{"compound": "CaCTeO5", "space_group": "Pbca", "method": "ML-r²SCAN shifted to the HSE06 gap", "birefringence at long wavelengths": 0.111}
{"compound": "BeRe2O8", "space_group": "P-3m1", "method": "ML-r²SCAN+rVV10 shifted to the HSE06 gap", "birefringence at long wavelengths": 0.0123}
{"compound": "K5TiO6", "space_group": "C2/m", "method": "ML-r²SCAN shifted to the HSE06 gap", "birefringence at long wavelengths": 0.194}
{"compound": "MgSeO4", "space_group": "P2/c", "method": "ML-r²SCAN shifted to the HSE06 gap", "birefringence at long wavelengths": 0.075}
{"compound": "Cd2CuTeO6", "space_group": "P63mc", "method": "ML-r²SCAN shifted to the HSE06 gap", "birefringence at long wavelengths": 0.083}
{"compound": "CaH4PbO4", "space_group": "Pmn2_1", "method": "ML-r²SCAN shifted to the HSE06 gap", "birefringence at long wavelengths": 0.032}
{"compound": "Mg(VO)2(AsO4)2", "space_group": "P2_1/c", "method": "ML-r²SCAN+U shifted to the HSE06 gap", "birefringence at long wavelengths": 0.173}
{"compound": "CrAs2O7", "space_group": "P2_1", "method": "ML-r²SCAN+U shifted to the HSE06 gap", "birefringence at long wavelengths": 0.123}
{"compound": "CoSF", "space_group": "P-4m2", "method": "ML-r²SCAN+U shifted to the HSE06 gap", "birefringence at long wavelengths": 0.59}
{"compound": "LiIn14RuO24", "space_group": "P-1", "method": "ML-r²SCAN shifted to the HSE06 gap", "birefringence at long wavelengths": 0.049}
{"compound": "C12H14CoF2V2O8", "space_group": "C2/m", "method": "ML-r²SCAN+rVV10 shifted to the HSE06 gap", "birefringence at long wavelengths": 0.205}
{"compound": "Ba15Sr3Ca2Ta6N4O45", "space_group": "Cc", "method": "ML-r²SCAN shifted to the HSE06 gap", "birefringence at long wavelengths": 0.0237}
{"compound": "Rb4Ru2OCl10", "space_group": "P-1", "method": "ML-r²SCAN+rVV10 shifted to the HSE06 gap", "birefringence at long wavelengths": 0.50}
{"compound": "Sr2H2IBr", "space_group": "P4mm", "method": "ML-r²SCAN shifted to the HSE06 gap+SOC", "birefringence at long wavelengths": 0.0081}
{"compound": "LaYIn2Te6", "space_group": "P-1", "method": "ML-r²SCAN+rVV10 shifted to the HSE06 gap", "birefringence at long wavelengths": 0.175}
{"compound": "AgSbH2Se2", "space_group": "C2/m", "method": "ML-r²SCAN+rVV10 shifted to the HSE06 gap", "birefringence at long wavelengths": 0.55}
{"compound": "Cs3NaCr2O8", "space_group": "P-3m1", "method": "ML-r²SCAN shifted to the HSE06 gap", "birefringence at long wavelengths": 0.0236}
{"compound": "NaRa4B10O18IF2", "space_group": "P21/c", "method": "ML-r²SCAN shifted to the HSE06 gap", "birefringence at long wavelengths": 0.0260}
{"compound": "FeSeF6", "space_group": "R-3", "method": "ML-r²SCAN shifted to the HSE06 gap", "birefringence at long wavelengths": 0.0131}
{"compound": "Li2Pb2CuB4O10", "space_group": "C2/c", "method": "ML-r²SCAN shifted to the HSE06 gap", "birefringence at long wavelengths": 0.066}
{"compound": "C16H11IO2", "space_group": "P-1", "method": "ML-r²SCAN+rVV10 shifted to the HSE06 gap", "birefringence at long wavelengths": 0.42}
{"compound": "HC6SBrN3Cl5", "space_group": "P2_1/c", "method": "ML-r²SCAN+rVV10 shifted to the HSE06 gap", "birefringence at long wavelengths": 0.38}
{"compound": "Cs3OsO6", "space_group": "P63/mmc", "method": "ML-r²SCAN+rVV10 shifted to the HSE06 gap", "birefringence at long wavelengths": 0.176}
{"compound": "Sr2B2O5", "space_group": "P2_12_12_1", "method": "ML-r²SCAN shifted to the HSE06 gap", "birefringence at long wavelengths": 0.035}